Learned estimates of DFT results for real and hypothetical materials (not simulated directly)

ML-r²SCAN+rVV10 with HSE06 band edges predicts that the LaBO3(101)/KMgF3(100) heterojunction has a valence offset (film less substrate) of 2.5 eV.